According to ML-r2SCAN shifted to the HSE06 gap, Na₈MoOsN₄O₃ in Cm has an optical birefringence (λ → ∞) of 0.271.

According to ML-r2SCAN+rVV10 shifted to the HSE06 gap, Ba₅Sc₄Te₄S₇ in Imm2 has an optical birefringence (λ → ∞) of 0.149.

At the ML-r2SCAN shifted to the HSE06 gap + spin-orbit coupling level, Zn₂In₂Ga₂Te₈CS₂ in C2/c shows an optical birefringence (λ → ∞) of 0.32.

At the ML-r2SCAN+rVV10 shifted to the HSE06 gap level, C₅H₁₀F₂O₆ in P2₁ shows an optical birefringence (λ → ∞) of 0.033.

At the ML-r2SCAN shifted to the HSE06 gap level, Y₃B₅O₁₂ in Pmna shows an optical birefringence (λ → ∞) of 0.0210.

At the ML-r2SCAN+rVV10 shifted to the HSE06 gap level, SiSnPt2Se3S3 in C2/c shows an optical birefringence (λ → ∞) of 0.29.

At the ML-r2SCAN+rVV10 shifted to the HSE06 gap level, CsYMgI₆ in P312 shows an optical birefringence (λ → ∞) of 0.0146.

At the ML-r2SCAN shifted to the HSE06 gap level, Ba2GeO4 in Fddd shows an optical birefringence (λ → ∞) of 0.035.

According to ML-r2SCAN shifted to the HSE06 gap, LiYAs₂O₇ in C2 has an optical birefringence (λ → ∞) of 0.031.

At the ML-r2SCAN shifted to the HSE06 gap level, CdB4Se7 in C2 shows an optical birefringence (λ → ∞) of 0.074.

According to ML-r2SCAN shifted to the HSE06 gap, SiAgTi(AsTe₄)₃ in R3c has an optical birefringence (λ → ∞) of 0.221.

At the ML-r2SCAN shifted to the HSE06 gap level, Na₃UCO₃F₇ in I4₁/a shows an optical birefringence (λ → ∞) of 0.077.

According to ML-r2SCAN shifted to the HSE06 gap, LaNb(PO4)2(TeO4) in Cc has an optical birefringence (λ → ∞) of 0.048.

According to ML-r2SCAN shifted to the HSE06 gap, K4TiO4 in C2/m has an optical birefringence (λ → ∞) of 0.0210.

According to ML-r2SCAN+U shifted to the HSE06 gap, CaCu4VO(PO4)4 in P4212 has an optical birefringence (λ → ∞) of 0.058.

At the ML-r2SCAN shifted to the HSE06 gap level, CaRu₂O₆ in I4̄ shows an optical birefringence (λ → ∞) of 0.46.

According to ML-r2SCAN+rVV10 shifted to the HSE06 gap, Mg₅HgBr₁₂ in C2/m has an optical birefringence (λ → ∞) of 0.043.

At the ML-r2SCAN shifted to the HSE06 gap level, Ti₅Re₂O₁₄ in P2₁/c shows an optical birefringence (λ → ∞) of 0.206.

According to ML-r2SCAN shifted to the HSE06 gap, ScGaAl₂O₆ in Pna2₁ has an optical birefringence (λ → ∞) of 0.029.

At the ML-r2SCAN shifted to the HSE06 gap + spin-orbit coupling level, B₆PuO₁₂ in P4/mbm shows an optical birefringence (λ → ∞) of 0.074.

According to ML-r2SCAN shifted to the HSE06 gap, Rb₂P₂F in C2/m has an optical birefringence (λ → ∞) of 0.58.

According to ML-r2SCAN shifted to the HSE06 gap, Sr₃(BO₃)P in P6₃/mmc has an optical birefringence (λ → ∞) of 0.076.

According to ML-r2SCAN+U shifted to the HSE06 gap, MgNiTiO(VO₄)₂ in Pnma has an optical birefringence (λ → ∞) of 0.101.

At the ML-r2SCAN+rVV10 shifted to the HSE06 gap level, Rb₂Cd₂Se₂S in C2/m shows an optical birefringence (λ → ∞) of 0.086.

According to ML-r2SCAN+U shifted to the HSE06 gap, Ba₂Ti₃O₈ in C2/m has an optical birefringence (λ → ∞) of 0.099.

At the ML-r2SCAN+U shifted to the HSE06 gap level, FeCrMnO₆ in P4₂nm shows an optical birefringence (λ → ∞) of 0.102.

At the ML-r2SCAN+U shifted to the HSE06 gap level, Ba(CrO)₂(AsO₄)₂ in P2₁2₁2₁ shows an optical birefringence (λ → ∞) of 0.112.

At the ML-r2SCAN shifted to the HSE06 gap level, InMoO₄Cl in C2/m shows an optical birefringence (λ → ∞) of 0.053.

At the ML-r2SCAN+rVV10 shifted to the HSE06 gap level, KAgMgTe2 in Cm shows an optical birefringence (λ → ∞) of 0.043.

According to ML-r2SCAN+rVV10 shifted to the HSE06 gap, BaSrBiAt in R3m has an optical birefringence (λ → ∞) of 0.040.

At the ML-r2SCAN+U shifted to the HSE06 gap level, FeMg₂O₅ in C2/c shows an optical birefringence (λ → ∞) of 0.35.

According to ML-r2SCAN+rVV10 shifted to the HSE06 gap, WIBr₃ in C2/m has an optical birefringence (λ → ∞) of 0.47.